Surrogate-model predictions

{"formula": "bixbyite In2O3", "case": "Be_In-H_i complex", "xc": "ML-hybrid DFT (HSE06)", "binding energy (positive if they attract) (Be_In(0) + H_i(+1) → Be_In–H_i(+1)) [eV]": 0.65}
{"formula": "baddeleyite (ZrO2)", "case": "Sr_Zr-Ta_Zr complex", "xc": "ML-predicted hybrid DFT (HSE06)", "binding energy (positive if they attract) (Sr_Zr(-2) + Ta_Zr(0) → Sr_Zr–Ta_Zr(-2)) [eV]": 0.13}
{"formula": "monoclinic HfO2", "sg": "P21/c", "case": "Lu on Hf's site next to interstitial O", "xc": "ML-predicted hybrid DFT (HSE06)", "binding energy (positive if they attract) (Lu_Hf(0) + O_i(+2) → Lu_Hf–O_i(+2)) [eV]": 0.68}
{"formula": "β-Si3N4", "sg": "P63/m", "case": "P_Si-Zn_Si complex", "xc": "ML-hybrid DFT (HSE06)", "remark": "shallow levels aren't counted", "transition level above valence band (+1/0) [eV]": 0.14}
{"formula": "h-BN", "sg": "P63/mmc", "case": "I_N-Cr_i complex", "xc": "ML-predicted hybrid DFT (HSE06)", "binding energy (positive if they attract) (Fermi level at mid-gap) [eV]": 0.15}
{"formula": "cubic MgO", "sg": "Fm-3m", "case": "Y_Mg-Cu_i complex", "xc": "estimated hybrid DFT (HSE06)", "binding energy (positive if they attract) (Y_Mg(+1) + Cu_i(+2) → Y_Mg–Cu_i(+3)) [eV]": -0.87}
{"formula": "wurtzite AlN", "sg": "P63mc", "case": "Sn_Al-Ta_Al complex", "xc": "surrogate hybrid DFT (HSE06)", "binding energy (positive if they attract) (Sn_Al(-1) + Ta_Al(0) → Sn_Al–Ta_Al(-1)) [eV]": 1.15}
{"formula": "trigonal SiO2", "sg": "P3221", "case": "migration of the gallium interstitial, α-quartz, q=0", "xc": "ML-hybrid DFT (HSE06)", "migration barrier [eV]": 0.55}
{"formula": "4H-SiC", "case": "P_C-Sb_C complex", "xc": "ML-estimated hybrid DFT (HSE06)", "remark": "shallow levels aren't counted", "transition level above valence band (+2/0) [eV]": 3.01}
{"formula": "zinc-blende ZnS", "case": "P_Zn-H_i complex", "xc": "estimated hybrid DFT (HSE06)", "binding energy (positive if they attract) (P_Zn(+1) + H_i(-1) → P_Zn–H_i(0)) [eV]": 1.65}
{"formula": "monoclinic ordered Hf0.5Zr0.5O2", "sg": "Pc", "case": "Ca_Zr-W_Hf complex, ordered alloy", "xc": "ML-estimated hybrid DFT (HSE06)", "remark": "shallow levels aren't counted", "transition level above valence band (-4/-5) [eV]": 5.27}
{"formula": "cubic Y3Al5O12", "sg": "Ia-3d", "case": "migration of the cobalt interstitial, garnet, q=+2", "xc": "estimated hybrid DFT (HSE06)", "migration barrier [eV]": 0.74}